It is known that Tl₄CdBr₆ has an ML-estimated band gap of 3.16 eV.

Subject: Ni0.4V2.6O4 ML-estimated band gap energy
Hi, the value is 0.12 eV.

Hint: AlZn2CuSe4 has an ML-estimated band gap of 2.23 electron-volts.

In contrast, Pb₂Mg(BS₃)₂ has an ML-estimated band gap energy of 2.42 eV.

The ML-estimated band gap of CrS₃ (chromium trisulfide) (P1̄, #2) lies near 0.80 eV.

The ML-estimated bandgap of BaTiSi2W2O13 is 2.84 electronvolts.

> what's the room-temperature ML-estimated band-gap energy of NaGaSnS₄ (I4̄, #82)?
2.86 eV

The ML-estimated band gap of Cu₂PtSe₄ lies near 0.73 eV.